rhombohedral InNi3Si6 (R-3m, no. 166)
functional: ML-r²SCAN
reflectance (dip in reflectance): 47.5 %

rhombohedral Zr4C2S (R-3m, no. 166)
functional: ML-r²SCAN
reflectance (dip in reflectance): 33.4 %

orthorhombic Y3Os8B6 (Fmmm, no. 69)
functional: ML-r²SCAN
reflectance (dip in reflectance): 39.0 %

Ca2CuGe2Si (Fmmm)
functional: ML-r²SCAN
reflectance (dip in reflectance): 39.5 %